Surrogate-model predictions

Within estimated DFT-HSE06, a Be interstitial defect neighboring a Ge substitutional in cubic diamond (C) (remark: shallow levels aren't counted) is found to have a (0/+) donor level above the valence band of 3.26 eV.
Within ML-estimated DFT-HSE06, Ag on Si's site next to interstitial Fe in diamond cubic Si [Fd-3m] is found to have a binding energy for (Ag<sub>Si</sub>-Fe<sub>i</sub>)<sup>0</sup> from Ag<sub>Si</sub><sup>0</sup> + Fe<sub>i</sub><sup>0</sup> (energy cost of separating the pair) of 1.07 eV.
Within ML-estimated DFT-r2SCAN, diffusion of interstitial Zn in monoclinic ZrO<sub>2</sub> (q=+2) is found to have a migration barrier of 2.18 eV.
A K interstitial defect neighboring a substitutional F impurity at the O site in HfO<sub>2</sub> [Pca2<sub>1</sub>] was studied in ML-predicted DFT-HSE06 (remark: shallow levels aren't counted), where its (0/2+) transition level below the conduction band equals 0.93 eV.